Estimates, from a fitted model

For each compound: ML-estimated highest zone-center phonon frequency [cm⁻¹]; ML-estimated Debye temperature [K]
Ta$_2$Ge$_5$ = 260 402
Mg$_{0.91}$Fe$_{0.09}$O = 530 861
rhombohedral GaSnTe (R$\bar{3}$m, no. 166) = 250 181
Ni$_2$ZnMoO$_6$ = 790 449
Sn3PO4I3 = 950 149
LiCl$_4$Au = 430 149
Rb4CdP2 = 340 153
Cs$_{0.57}$K$_{0.43}$Cl = 150 169